# Learned estimates of DFT results for real and hypothetical materials (not first-principles results)

With ML-r2SCAN meta-GGA, we obtain for TlGeSe₃ (P1) a static εr of 19.9. With ML-r²SCAN and r²SCAN+rVV10, we obtain for Li2In2Te3S (C2) a static εr of 9.1. With ML-r2SCAN meta-GGA, we obtain for BaGa₂P₂O₇ (R32) a static εr of 8.5. With ML-r²SCANh, we obtain for Rb₂GeBr₄F₂ (P-4m2) a static εr of 5.53. Calculations on SrLa2O3S (R3m) with ML-r²SCANh yield a static εr of 16.4. Calculations on CdAlSiAs3 (Cc) with ML-HSEsol yield a static εr of 11.6. Calculations on Be₇Sn₃B₂₉C₁₄N₁₉ (Fmmm) with ML-r2SCAN meta-GGA yield a static εr of 9.0. With ML-r2SCAN meta-GGA, we obtain for Sr₂AuF₇ (I4/mcm) a static εr of 5.76. With ML-r2SCAN meta-GGA, we obtain for Sr₂La₃Y₃Al₂S₁₄ (P2₁/c) a static εr of 16.8. With ML-r²SCAN and r²SCAN+rVV10, we obtain for Sr₂Cr₂Se₅S₄ (P-1) a static εr of 14.1. Calculations on Mg₅HgSb₂As₂ (P3m1) with ML-r2SCAN meta-GGA yield a static εr of 26.2. With ML-r2SCAN meta-GGA, we obtain for In₄N₂Se₂O (C2/m) a static εr of 18.0. Calculations on GaCN₂ (R-3m) with ML-r²SCAN and HSE06 yield a static εr of 22.2. With ML-r2SCAN meta-GGA, we obtain for ScBi5Se2O7 (R-3) a static εr of 44.3. Calculations on CaPm₃₀PtN₃₀ (R-3) with ML-r2SCAN meta-GGA yield a static εr of 92. Calculations on In₂SeSCl₂O₆ (P2₁/c) with ML-r²SCAN and r²SCAN+rVV10 yield a static εr of 8.8. With ML-r²SCAN+rVV10, we obtain for K₂ZnP₄O₁₂ (P1) a static εr of 6.15. With ML-r2SCAN meta-GGA, we obtain for ScBe₂CN (P3m1) a static εr of 21.5. Calculations on Li₂SrSiO₄ (I-42m) with ML-r²SCANh yield a static εr of 8.9. With ML-r²SCAN and r²SCAN+rVV10, we obtain for Rb₂K₂OAt₂ (I4/mmm) a static εr of 7.5. Calculations on Tl₃SbTe₄ (P-1) with ML-r²SCAN and r²SCAN+rVV10 yield a static εr of 38.5. Calculations on HgBeO₂ (P4/mnc) with ML-r²SCAN and r²SCAN+rVV10 yield a static εr of 9.4. With ML-r2SCAN meta-GGA, we obtain for SrPtO₃ (Cmcm) a static εr of 11.8. Calculations on Bi₆Te₃Au₄S₂₄ (R-3m) with ML-r²SCAN and r²SCAN+rVV10 yield a static εr of 23.3. With ML-r2SCAN meta-GGA, we obtain for ThO(CO₃) (P-62c) a static εr of 15.4. Calculations on Cs4Mg4In4Se3S9 (Cmcm) with ML-r²SCAN and PBEsol+U yield a static εr of 9.4. With ML-r²SCAN and r²SCAN+rVV10, we obtain for Cs₃CoO₃ (P2₁3) a static εr of 9.8. With ML-r²SCAN and HSE06, we obtain for Tl2InTaS5 (Pc) a static εr of 35.1. Calculations on PtTeO₃ (C2/c) with ML-r²SCAN+U and HSE06 yield a static εr of 9.7. Calculations on CdSc₂O₄ (Pnma) with ML-r2SCAN meta-GGA yield a static εr of 28.4. Calculations on Gd(HSeO₃)(SeO₃) (Cmc2₁) with ML-r²SCAN and r²SCAN+rVV10 yield a static εr of 7.6. Calculations on HfGeI₆ (R3) with ML-r²SCAN and r²SCAN+rVV10 yield a static εr of 13.3.